Machine-learning estimates, not calculations

Crystal  Space group  Case  Method  Result
monoclinic HfO2  P21/c  substitutional Fe on the Hf site next to the Ba_Hf substitutional defect  ML-estimated HSE06  binding energy (attraction positive) for Ba_Hf(-2) + Fe_Hf(-2) → Ba_Hf–Fe_Hf(-4) -0.45 eV
SiC  F-43m  +1 state of Nb(Si) diffusing via V(Si), 3C  ML-estimated r2SCAN  hopping barrier for long-range diffusion 6.01 eV
quartz (SiO2)  P3221  Hf at a site normally held by Si next to the Cr interstitial  surrogate HSE06  neutral-state association energy 0.61 eV